According to ML-PBEsol+U, PtZn4Al2IO12 in Pccn has an ε∞ of 6.02.

At the ML-HSE06 hybrid DFT level, Li6Cs2AsPO9 in Cm shows an ε∞ of 2.64.

According to ML-HSE06 hybrid DFT, V3Mg6Tm4As2Cl5O20 in P6mm has an ε∞ of 3.36.

According to ML-r2SCAN meta-GGA, C14H14CuN4O6 in P-1 has an ε∞ of 2.98.

According to ML-r2SCAN meta-GGA, In2Ge2O7 (indium germanate) in Pm has an ε∞ of 3.65.

According to ML-HSE06 hybrid DFT, ZnSiP2O8 in C2/m has an ε∞ of 2.79.

According to ML-HSE06 hybrid DFT, CrRbO2 in P6_3/mmc has an ε∞ of 4.11.

According to ML-HSE06 hybrid DFT, In6Ra4O13 in Iba2 has an ε∞ of 4.16.

According to ML-HSE06 hybrid DFT, Ba4Mg(CN2)4Cl2 in P21/c has an ε∞ of 3.28.

At the ML-r2SCAN+U and HSE06 level, FeNaRb2F6 in P1 shows an ε∞ of 2.12.

At the ML-r2SCAN meta-GGA level, K6ZnSe4 in P63mc shows a r2SCAN high-frequency relative permittivity of 3.63.

At the ML-r2SCAN meta-GGA level, Ba2ZnP2 in Cmc21 shows an ε∞ of 8.8.